Machine-learning estimates, not calculations

anatase TiO2, vacancy-mediated Y_Ti (V_Ti partner) in charge state -5 by estimated r2SCAN -> activation energy for migration 2.25 eV
In2O3 (Ia-3), Cl_O–V_O pair carrying total charge +1, bixbyite by ML-HSE06 -> kinetic barrier to long-range diffusion 2.73 eV
SiC (F-43m), Y hopping via vacancies, 3C, on Si's site, paired with a vacancy of Si, charge -2 by ML-r2SCAN -> energy barrier for diffusion (excluding formation) 4.21 eV
Y2O3 (Ia-3), Co(i), q = +3, bixbyite by estimated HSE06 -> kinetic barrier to long-range diffusion 1.7 eV
rutile GeO2 (P42/mnm), N_O-F_i complex by estimated HSE06 (remark: shallow levels aren't counted) -> energy of the -1/-2 transition above the valence band top 2.66 eV
silicon, complex of an extra, interstitial Fe atom and interstitial Na by ML-predicted HSE06 -> binding energy when E_F lies at the valence band's top -0.25 eV
θ-Al2O3, Zn occupying one Al site and the Al_O substitutional defect on neighbouring sites by estimated HSE06 (remark: shallow levels aren't counted) -> -1/-2 level, VBM-referenced 5.24 eV
La2O3, interstitial Zr atoms carrying total charge +4, hexagonal by estimated HSE06 -> kinetic barrier to long-range diffusion 1.73 eV
monoclinic HfO2, interstitial C next to interstitial F by estimated HSE06 -> energy released by the reaction C_i(+2) + F_i(-1) → C_i–F_i(+1) 1.48 eV
2H-MoS2, nearest-neighbor pair of Ta on the Mo site and Hf substituting for Mo by estimated HSE06 (remark: shallow levels aren't counted) -> ε(-1/-2) referenced to the valence band edge 0.58 eV
hexagonal BN, substitutional Li on the B site with one Ca atom in place of a host B atom as its nearest neighbour by estimated HSE06 -> binding energy with pair and constituents neutral 2.85 eV
α-quartz SiO2, first-neighbour pair formed by the As_O substitutional defect and an interstitial C atom by ML-predicted HSE06 (remark: shallow levels aren't counted) -> transition level below conduction band (+3/+2) 7.7 eV
fluorite CeO2, V_O-Ni_i pair by ML-estimated HSE06 -> binding energy (attraction positive) for v_O(+2) + Ni_i(+1) → v_O–Ni_i(+3) 0.22 eV
β-Ga2O3, F_i-F_i complex by ML-HSE06 -> complex binding energy, F_i(0) + F_i(+1) → F_i–F_i(+1) 0.85 eV
germanium, Pt on Ge's site next to S on Ge's site by surrogate HSE06 -> binding energy for Pt_Ge(-1) + S_Ge(+1) → Pt_Ge–S_Ge(0) 1.5 eV
wurtzite AlN, first-neighbour pair formed by the Li_i defect and the Li_i defect by estimated HSE06 -> binding energy (positive if they attract) (Li_i(+1) + Li_i(+1) → Li_i–Li_i(+2)) -0.38 eV